Surrogate-model predictions

Q: What does surrogate r2SCAN+rVV10 give for Hf(0001) on In2O3(0001) (corundum structure) (remark: this method failed a lab check: a work of adhesion's change between two substrates)?
A: The interfacial cleavage energy is 4.9 J m-2.

Q: What does surrogate r2SCAN+rVV10 give for CsCl-type TbMg (110) grown on cubic NaF (100) (remark: this method failed a lab check: work of separation)?
A: The work of separation (WoS) is 0.45 J m-2.